crystal, space group, functional, remark, result
CdHg4TeSe4, "R3m, #160", ML-hybrid DFT (HSE06), -, predicted band gap 0.00 eV
GaCd2LiS4, "I-42m, #121", ML-hybrid DFT (HSE06), -, high-frequency dielectric constant ε_∞ 4.79
Sr3Au2P4, Imma, ML-DFT (r2SCAN), -, bulk modulus 63 GPa
Re2P on 4H-SiC(000-1), -, ML-DFT (r2SCAN), -, interfacial energy 1.93 J/m2
Ru2Ca2Si2B, "C2/m, #12", ML-DFT (r2SCAN), -, ħω_p 3.21 eV
a-Ge0.16Sb0.2Se0.64, -, ML-r2SCAN+D3, a learned potential made the glass, energy of formation (E_form) -0.19 eV atom⁻¹
Ru2BaO8, "C2/m, #12", ML-hybrid DFT (HSE06), -, predicted band gap 0.54 eV
Cu2Ag2SbPOs2S8, "P-1, #2", ML-r2SCAN+rVV10, -, E_f -0.29 eV atom⁻¹